Estimates from a network trained on simulations for known or invented materials:

Within ML-HSE, Ir1 Mg4 O11 V1 Zn3 [P-1, no. 2] is found to have an electronic permittivity of 4.36. the WSe2 monolayer/VSe2 interface was studied in ML-r2SCAN+rVV10, where its unrelaxed work of separation equals 0.31 J/m². Within ML-r²SCAN, In and Ni on each other's sites in NiIn3 [Pnma] (charge: 0) is found to have an energy to exchange two nearby atoms of 1.96 eV. SiC(110) (F-43m) on a ZnO(10-10) substrate was studied in ML-r2SCAN+rVV10 (remark: this method failed a lab check), where its work of separation equals 2.74 J/m².